Machine-learning estimates, not calculations

With ML-predicted HSE06, we obtain for a vacancy of N next to interstitial Li in wurtzite AlN in P63mc an association energy ((V_N–Li_i) (q = 0) formed from V_N (q = -1) + Li_i (q = +1), positive = bound) of 2.12 eV.

With ML-predicted HSE06, we obtain for the Mn_i-C_i associate in Si (remark: shallow levels aren't counted) a (1+/0) CTL above the VBM of 0.84 eV.

With ML-HSE06, we obtain for Mg on Hf's site next to Na on Hf's site in monoclinic HfO2 in P21/c an association energy (neutral defects, positive = bound) of 1.16 eV.

With ML-r2SCAN, we obtain for Ta migration by the interstitial mechanism in HfZrO4 in Pc (ordered ferroelectric, charge +5) a migration barrier of 2.55 eV.

Calculations on the In_Al-Fe_Al associate in theta-Al2O3 in C2/m with ML-estimated HSE06 (remark: shallow levels aren't counted) yield a (0/1−) CTL below the CBM of 2.64 eV.

With estimated HSE06, we obtain for the Zn_W-La_W associate in tungstenite (WS2) in P63/mmc (remark: shallow levels aren't counted) a (0/1−) CTL above the VBM of 0.43 eV.

With ML-predicted HSE06, we obtain for the Lu_Ga-Ge_In associate in InGaZnO4 in P2/m (compositionally ordered alloy) an association energy (Fermi energy at the valence band edge, positive = bound) of 0.06 eV.

With ML-estimated HSE06, we obtain for the Sb_La-F_O associate in A-type La2O3 an association energy ((F_O–Sb_La) (q = -3) formed from F_O (q = -1) + Sb_La (q = -2), positive = bound) of 0.93 eV.